compound; symmetry; theory; reflectivity (550 nm) [%]
V3ZnTe2Pd18; I-4m2; ML-DFT (r2SCAN); 62.6
Mg2Pt3Pd2; #65; ML-DFT (r2SCAN); 61.6
SrHf2V5Si4Ni7; #1; ML-DFT (r2SCAN); 53.9
NiRuSi; #62; ML-DFT (r2SCAN); 52.9